Surrogate-model predictions

Q: What does surrogate hybrid DFT (HSE06) give for Li on Sr's site next to Na on Sr's site in tetragonal SrTiO3 (I4/mcm)?
A: The E_b for Li(Sr)⁰ + Na(Sr)⁻¹ + h⁺ → (Li(Sr)–Na(Sr))⁰ (positive = bound) is 0.12 eV.

Q: What does surrogate hybrid DFT (HSE06) give for an iodine–potassium defect pair (I(S)–K(i)) in zinc blende ZnS (#216) (remark: shallow levels aren't counted)?
A: The (+2/0) defect level below the bottom of the conduction band is 0.73 eV.

Task: estimate the surrogate hybrid DFT (HSE06) result for P on O's site next to interstitial Na in bixbyite In2O3 (Ia-3) (remark: shallow levels aren't counted).
Answer: (+6/+4) defect level above the top of the valence band 1.08 eV

Q: What does ML-estimated hybrid DFT (HSE06) give for C on O's site next to interstitial F in theta-Al2O3 (C2/m)?
A: The E_b for C(O)⁻¹ + F(i)⁻¹ → (C(O)–F(i))⁻² (positive = bound) is -0.4 eV.

Task: estimate the surrogate hybrid DFT (HSE06) result for a scandium–manganese defect pair (Sc(Si)–Mn(i)) in diamond cubic elemental silicon (#227).
Answer: E_b for neutral defects (positive = bound) 1.74 eV

Q: What does ML-predicted hybrid DFT (HSE06) give for a calcium–tin defect pair (Ca(Ga)–Sn(In)) in InGaZnO4 (indium gallium zinc oxide) (#10) (ordered alloy)?
A: The E_b for Fermi level at the valence band maximum (positive = bound) is -0.07 eV.

Q: What does ML-estimated hybrid DFT (HSE06) give for a gallium–oxygen defect pair (Ga(Al)–O(i)) in 2H-aluminium nitride (remark: shallow levels aren't counted)?
A: The (0/−2) defect level above the top of the valence band is 3.08 eV.

Q: What does surrogate hybrid DFT (HSE06) give for a beryllium–zirconium defect pair (Be(La)–Zr(La)) in hexagonal lanthanum sesquioxide?
A: The E_b for Be(La)⁻² + Zr(La)⁻¹ → (Be(La)–Zr(La))⁻³ (positive = bound) is 0.36 eV.

Q: What does ML-hybrid DFT (HSE06) give for a hafnium–tungsten defect pair (Hf(Zr)–W(Zr)) in monoclinic zirconium(IV) oxide (remark: shallow levels aren't counted)?
A: The (0/−1) defect level above the top of the valence band is 4.83 eV.

Q: What does surrogate hybrid DFT (HSE06) give for an yttrium–oxygen defect pair (Y(Hf)–O(i)) in m-hafnium(IV) oxide?
A: The E_b for Y(Hf)⁻¹ + O(i)⁺² → (Y(Hf)–O(i))⁺¹ (positive = bound) is 0.94 eV.

Task: estimate the ML-predicted hybrid DFT (HSE06) result for a gallium–silicon defect pair (Ga(C)–Si(C)) in cubic diamond (carbon).
Answer: E_b for neutral defects (positive = bound) -0.99 eV

Q: What does ML-hybrid DFT (HSE06) give for a beryllium–carbon defect pair (Be(Y)–C(O)) in cubic yttrium sesquioxide (#206) (remark: shallow levels aren't counted)?
A: The (−1/−2) defect level above the top of the valence band is 4.09 eV.